Calculated results with some random noise added

Task: estimate the approximate HSE06 result for Sn at a site normally held by Ge next to interstitial H in diamond-cubic Ge.
Answer: binding energy in the neutral charge state 0.11 eV